ML estimates for possibly hypothetical materials

| compound | space group | method | bulk elastic modulus [GPa] |
|---|---|---|---|
| CsNa₅Mg₆F₁₈ | Cmcm, #63 | ML-r²SCAN+rVV10 | 72 |
| Hf3TiAs4 | P-6m2 | ML-GGA-PBEsol | 137 |
| NiZn₄O₅ | I4̄, #82 | ML-r²SCAN+U | 147 |
| NaCuNb₂S₄ | P3m1, #156 | ML-r²SCAN | 90 |
| La2Cu2Te2S | C2/m | ML-r²SCAN+rVV10 | 67 |
| MgCo₃Fe₈O₁₆ | P1, #1 | ML-r²SCAN+U | 184 |
| CuInSbS | Cmce | ML-r²SCAN+rVV10 | 60 |
| Zr₅TiAu₂ | P4̄m2, #115 | ML-r²SCAN | 125 |
| Ca₂Pd₆P | Fm3̄m, #225 | ML-GGA-PBEsol | 127 |
| CaCo₃FeO₈ | P2₁3, #198 | ML-r²SCAN+U | 138 |
| Tb₆Cd₂GaNi₆ | P4/mmm, #123 | ML-r²SCAN | 83 |
| MgScAgTe₂Se | P4̄2m, #111 | ML-r²SCAN | 42 |
| Rb₃Ga₂SiAsBi₅ | P1̄, #2 | ML-r²SCAN+rVV10 | 20 |
| Pt₄IrCu | C2/m, #12 | ML-r²SCAN | 267 |
| ScNi₄Sn | F4̄3m, #216 | ML-r²SCAN | 165 |
| TlCaO₂Br | P2₁/m, #11 | ML-r²SCAN | 45 |
| Nb₄PO₅ | P4/mmm, #123 | ML-GGA-PBEsol | 235 |
| Sr₂ZnGe₂ | C2/m, #12 | ML-LDA | 51 |
| KInAl₂SnP₄ | R3m, #160 | ML-r²SCAN+rVV10 | 56 |
| ScIn₂GeTe₄ | Pmn2₁, #31 | ML-r²SCAN | 25 |
| SrTl₂ | P6₃/mmc, #194 | ML-r²SCAN | 35 |
| TlV₃O₉ | C2/c, #15 | ML-r²SCAN | 25 |
| CrNb₃Be₄ | Pmm2, #25 | ML-r²SCAN | 156 |
| Sr₃PtIn₃Ge₂ | P6̄2m, #189 | ML-r²SCAN | 55 |
| CuP2S6 | C2/c | ML-r²SCAN | 25 |
| DyUN₂ | R3̄m, #166 | ML-r²SCAN+rVV10 | 183 |
| CaCo₂AlSi₂ | Pmm2, #25 | ML-r²SCAN | 112 |
| Y₂PtCu₃Sn₄ | P4̄m2, #115 | ML-r²SCAN | 97 |
| LiLa2S3 | C2/m | ML-r²SCAN | 59 |
| Ca₃YMg₈CuPt₁₀ | R3̄m, #166 | ML-r²SCAN | 100 |
| Sr₂Pt₈Mg | C2/m, #12 | ML-r²SCAN | 146 |
| Sr₅Mn₃N₈ | R3̄m, #166 | ML-r²SCAN | 89 |